Learned estimates of DFT results for possibly hypothetical materials

[ML-HSE06] Cu2CdPuTe4 (I-42m), copper-site vacancy (V(Cu)) (remark: further charges may be stable): transition level above valence band (0/-1) = 0.04 eV
[ML-r2SCAN with HSE06 band edges] barylite-1O (BaBe2Si2O7), lithium substitutional on beryllium (Li(Be)) (remark: further charges may be stable): transition level above valence band (0/-1) = 1.82 eV
[ML-HSE06] BaSn9Ge2Pd2S14 (P-1), tin-site vacancy (V(Sn)) (remark: further charges may be stable): transition level above valence band (0/-1) = 0.06 eV
[ML-HSE06] ZnP2 (P21/c), germanium substitutional on phosphorus (Ge(P)) (remark: further charges may be stable): transition level above valence band (0/-1) = 0.87 eV
[ML-DD-RSH-CAM] Pb2NbO2(GeO3)2Cl (P21), chlorine antisite on the oxygen site (Cl(O)) (remark: further charges may be stable): transition level above valence band (0/-1) = 4.37 eV
[ML-r2SCAN with HSE06 band edges] Au2O3 (Fdd2), nitrogen substitutional on oxygen (N(O)) (remark: further charges may be stable): transition level above valence band (0/-1) = 2.07 eV
[ML-HSE06] YSF (P4/nmm), Mg on Y's site (remark: further charges may be stable): transition level above valence band (0/-1) = 0.32 eV
[ML-HSE06] ThMo2PtSeO11 (P-1), N on O's site (remark: further charges may be stable): transition level above valence band (0/-1) = 1.22 eV
[ML-HSE06] YBS3O12 (C2/c), oxygen self-interstitial (O(i)) (remark: further charges may be stable): transition level above valence band (0/-1) = 3.61 eV
[ML-r2SCAN with HSE06 band edges] Cu2ZnSnS4 (Pmn21), Sb on Sn's site (remark: further charges may be stable): transition level above valence band (0/-1) = 0.90 eV
[ML-DD-RSH-CAM] Ca8P5Br (P4/nmm), Al on P's site (remark: further charges may be stable): transition level above valence band (0/-1) = 1.22 eV
[ML-DD-RSH-CAM] Ba2GeAs2 (P21/c), hydrogen interstitial (H(i)) (remark: further charges may be stable): transition level above valence band (0/-1) = 0.55 eV
[ML-r2SCAN with HSE06 band edges] ZnTiO3 (R-3), aluminum substitutional on titanium (Al(Ti)) (remark: further charges may be stable): transition level above valence band (0/-1) = 0.86 eV
[ML-r2SCAN with HSE06 band edges] In4AsP3 (P-43m), phosphorus self-interstitial (P(i)) (remark: further charges may be stable): transition level above valence band (0/-1) = 1.08 eV
[ML-DD-RSH-CAM] Zn2As2O7 (C2/c), Fe on As's site (remark: further charges may be stable): transition level above valence band (0/-1) = 3.09 eV
[ML-HSE06] GeSiS3 (P21/c), gallium substitutional on germanium (Ga(Ge)) (remark: further charges may be stable): transition level above valence band (0/-1) = 1.39 eV
[ML-r2SCAN+rVV10 with HSE06 band edges] BaZnSnS4 (Fdd2), Al on Sn's site (remark: further charges may be stable): transition level above valence band (0/-1) = 0.88 eV
[ML-r2SCAN with HSE06 band edges] GdBrF2 (P21/m), sulfur substitutional on fluorine (S(F)) (remark: further charges may be stable): transition level above valence band (0/-1) = 1.97 eV
[ML-r2SCAN with HSE06 band edges] Mg2Zn3S5O20 (P4/m), carbon substitutional on oxygen (C(O)) (remark: further charges may be stable): transition level above valence band (0/-1) = 4.11 eV
[ML-HSE06] LaDyTlAgS4 (P-1), interstitial Tl (remark: further charges may be stable; 4f levels left out): transition level above valence band (0/-1) = 1.93 eV
[ML-r2SCAN with HSE06 band edges] beta-SrNH, nickel substitutional on nitrogen (Ni(N)) (remark: further charges may be stable): transition level above valence band (0/-1) = 1.94 eV
[ML-HSE06] TiSn2GeO6 (R3m), titanium antisite on the germanium site (Ti(Ge)) (remark: further charges may be stable): transition level above valence band (0/-1) = 2.20 eV
[ML-r2SCAN with HSE06 band edges] Sn3O4 (P42/mbc), nitrogen substitutional on oxygen (N(O)) (remark: further charges may be stable): transition level above valence band (0/-1) = 0.60 eV
[ML-r2SCAN with HSE06 band edges] TiSnGe2Se6 (R3), titanium-site vacancy (V(Ti)) (remark: further charges may be stable): transition level above valence band (0/-1) = 0.22 eV